Source of all values: a machine-learned model estimating the named method's output, not calculations or measurements. Some random noise has been added.

Turning to the H_S substitutional defect adjacent to the Co_Mo substitutional defect in MoS2 (P63/mmc), the estimated HSE06 pair dissociation energy (energy needed to split the neutral pair into isolated neutral defects) amounts to 1.7 eV.
The entry for As at a site normally held by Si at the Si(110) face beneath a layer of Ti3Ir (relaxed from COD 1537950) (remark: an idealized interface) records the estimated r2SCAN bulk-to-interface transfer energy (dopant energy at the best interface site minus that in the semiconductor) as -0.8 eV.
The value we adopt for the estimated HSE06 pair dissociation energy (energy needed to split the neutral pair into isolated neutral defects) of one Sc atom in an interstitial position and an interstitial H atom side by side in BeO (P63mc) is 0.93 eV.
Applied to Pt(001) in contact with orthorhombic perovskite-type NaTaO3(120) across an interface containing 2.7 B atoms per square nanometre (remark: not checked against measurements), estimated r2SCAN gives the relaxed adhesion energy (work per area to split the interface, minimized over which surface keeps the impurity) as 0.65 J/m2.
In estimated HSE06, the total vacancy-dopant binding energy associated with the Mg2SeV cluster in silicon (remark: all defects neutral) is 6.3 eV.
System: a film of Al(111) on HfSi2(101) (C49 structure) with F at a dose of 6.7e14 cm^-2 at the interface (remark: this method has passed no lab check, and failed one on pairs that react); functional: estimated r2SCAN+rVV10; relaxed work of adhesion: 1.2 J/m².
Using estimated HSE06, we find that the binding energy (cost of moving the two defects far apart, all species neutral) for the first-neighbour pair formed by W at an interstitial site and a substitutional Zn atom in silicon is 2.11 eV.
In this work, the relaxed interfacial work of separation for the Au(001)/Ga2O3(010) (β-gallia structure) junction incorporating an amount of F equivalent to 0.56 ML (remark: this method failed a lab check: a work of adhesion's change between two substrates) at the estimated r2SCAN+rVV10 level is about 1.9 J/m2.
Within estimated r2SCAN+rVV10, the relaxed work of separation (cost per unit area of detaching the film, with the impurity on the more favourable face) for a film of Sb(0001) on ruthenium diboride-type RuB2(110) with C impurities at 1.3e15 cm⁻² at the interface (remark: this method has passed no lab check, and failed one on pairs that react) comes to 0.72 J/m².
